Please note that all values here are machine-learned estimates of the indicated method's results, not actual calculations or measurements. Some random noise has been added.

At the estimated r2SCAN level, the work of adhesion (energy per area to part the interface into relaxed surfaces, leaving the impurity where the energy is lower) for C-ended ζ-Fe2N-type W2C(110) covered first with B at a coverage of 0.44 ML and then with TiN(001) (remark: not checked against measurements) is about 1.4 J/m2.
Estimated r2SCAN+rVV10 | the Ta(110)/Ni2Si(100) (Co2Si structure) interface after the addition of 0.80 ML of O (remark: this method has passed no lab check, and failed one on pairs that react) | relaxed separation work | 0.9 J/m2
The estimated r2SCAN+rVV10 result for the interfacial work of separation of β-YF3-type YF3(001) covered first with N impurities at 6.9e14 cm⁻² and then with Sn(100) (remark: this method failed a lab check: a work of adhesion's change between two substrates) is about 0.4 J/m2.
Estimated r2SCAN+rVV10 relaxed separation work (lower of the values for leaving the impurity on the film or on the substrate) for an interface holding O impurities at 8.7e14 cm⁻² between Co(0001) and Al-ended Ti2AlN(0001) (211 MAX structure) (remark: this method has passed no lab check, and failed one on pairs that react): 2.3 J/m2.
The predicted work of adhesion (energy per area to part the interface into relaxed surfaces, leaving the impurity where the energy is lower) for the Ag(111)-on-Ta-ended TaN(0001) (ε-TaN structure) interface carrying 0.15 ML of H (remark: this method has passed no lab check, and failed one on pairs that react), using estimated r2SCAN+rVV10, is 2.9 J/m2.
For a system consisting of the Be(0001)/B-ended NbB2(0001) (aluminium diboride structure) stack with Cr at 1/2 monolayer coverage between the layers (remark: not checked against measurements), the estimated r2SCAN work of separation (relaxed, with the impurity staying on whichever surface gives the lower energy) is 4.0 J/m2.
In estimated r2SCAN, the relaxed work of adhesion associated with Sr(111)/N-ended ε-Fe2N-type Ta2N(-12-11) with 5.9e14 atoms/cm² of B between film and substrate (remark: not checked against measurements) is 2.26 J/m².
Evaluating the separation energy per unit area (after relaxation, impurity kept on the side that minimizes the energy) for Mo(110) bonded to LaScO3(010) (orthorhombic perovskite structure) with 0.22 ML of O in between (remark: not checked against measurements) with estimated r2SCAN gives 1.51 J/m².
